Output of a DFT surrogate for materials that may not exist (not calculations)

Crystal	Space group	Method	Result
CeSn3W3BrO13	No. 65	ML-HSE06, on the structure from r²SCAN+U	ion-clamped dielectric constant from the HSE06 hybrid functional 5.1
Lu2Al2O4(OH)2Se	No. 166	ML-r2SCAN meta-GGA	ion-clamped dielectric constant (r²SCAN) 4.0
Hf3Si21N32	No. 174	ML-r2SCAN meta-GGA	optical permittivity ε_opt 4.7
Li4PtTiO6	No. 156	ML-r2SCAN meta-GGA	optical permittivity ε_opt 4.8
Ga3AsTe2S	No. 8	ML-r2SCAN meta-GGA	ion-clamped dielectric constant (r²SCAN) 9
Ba4Li2Si2NiTe6	Amm2	ML-r2SCAN meta-GGA	ion-clamped dielectric constant (r²SCAN) 7.5
LiScSn	F-43m	ML-r²SCAN and r²SCAN+rVV10	optical permittivity ε_opt 15
C17H15NO4	No. 1	ML-r2SCAN meta-GGA	ion-clamped dielectric constant (r²SCAN) 2.9